La2As3S [P21/m] by ML-r2SCAN -> resistivity at 300 K 51 μΩ cm
SiO2/HfO2 (amorphous, dipole layer: Cs oxide, cation dose: 3.6×10¹⁴/cm²) by ML-r2SCAN (remark: a learned potential made the glass; this method failed a lab check; the HfO2 is largely crystalline) -> threshold shift -2.185 V
(130)-oriented Al2Be2MnB2 surface [C222] by ML-r2SCAN -> surface energy 1.79 J/m2
stack with a mixed oxide of ytterbium (75%) and gallium (25%) between amorphous SiO2 and amorphous HfO2 by ML-r2SCAN (remark: a learned potential made the glass; this method failed a lab check; the HfO2 is largely crystalline) -> threshold shift -0.182 V
SrRb2PSe4I [P1] by ML-HSE06 -> predicted band gap 2.57 eV
BiLaO2Se [Cmcm] by ML-HSE06 -> predicted band gap 2.87 eV
Ti24Mg3N17 [R3m] by ML-r2SCAN -> bulk modulus 193 GPa
NdAlO3 (01-12) on a SiC (110) (F-43m) substrate by ML-r²SCAN+rVV10 (remark: this method failed a lab check) -> work of separation 2.63 J/m²
(100)-oriented UAc2Rb3Te6 surface [C2/m], from the bulk band edges by ML-HSE06 -> ionization potential 3.63 eV
ThCeSr2N4 [P2/m] by ML-r2SCAN (remark: without LO-TO splitting) -> highest zone-center phonon 523 cm-1
Li3U2NpTe6 [C2/m] by ML-r²SCAN+rVV10 -> hole mass 1.68 m_e
Re in Al at 700 K by ML-r2SCAN -> free energy of segregation to grain boundaries -0.29 eV
amorphous Ta52Zr24La22Al2 oxide by ML-r²SCAN+rVV10 (remark: a learned potential made the glass) -> Young's modulus 99 GPa
Sc4Fe2C [C2/c] by ML-r²SCAN, quasi-harmonic to first order -> mean linear thermal expansion at 300 K by r2SCAN 9.5 10⁻⁶/K
Ir2W5B14 [Pmmn] by ML-r2SCAN -> plasma frequency 3.33 eV
boron monophosphide [F-43m], boron-site magnesium by ML-HSE06 (remark: further charges may be stable) -> transition level above valence band (+1/0) 0.01 eV